Machine-learning estimates, not calculations

1. c-boron nitride, defect pair of Cd replacing B and Y replacing B: ML-estimated HSE06 binding energy (positive if they attract) (Cd_B(-1) + Y_B(0) → Cd_B–Y_B(-1)) 0.01 eV
2. periclase (magnesia), defect pair of As replacing O and Cd replacing Mg: ML-HSE06 binding energy (positive if they attract) (As_O(-1) + Cd_Mg(0) → As_O–Cd_Mg(-1)) 0.47 eV
3. ceria (cerium(IV) oxide) (Fm-3m, no. 225), defect pair of Mg replacing Ce and F at an interstitial site: surrogate HSE06 binding energy (positive if they attract) (between neutral defects) 0.37 eV
4. WSe2 (P63/mmc), Cu migration by the interstitial mechanism, bulk 2H, charge +1: surrogate HSE06 migration barrier 0.45 eV
5. rhombohedral lanthanum aluminum oxide, defect pair of Ge replacing La and Ni at an interstitial site: estimated HSE06 (remark: shallow levels aren't counted) transition level above valence band (-1/-3) 4.72 eV
6. monoclinic HfO2 (P21/c), Al on Hf's site next to Re on Hf's site: estimated HSE06 (remark: shallow levels aren't counted) transition level above valence band (+1/0) 2.92 eV
7. wurtzite zinc(II) oxide (P6<sub>3</sub>mc, no. 186), defect pair of As replacing Zn and P replacing O: ML-HSE06 (remark: shallow levels aren't counted) transition level above valence band (+3/+2) 0.07 eV
8. zirconium oxide (P4<sub>2</sub>/nmc, no. 137), V<sub>Zr</sub>-mediated Cd<sub>Zr</sub> diffusion, tetragonal, q=-6: ML-predicted r2SCAN migration barrier 2.64 eV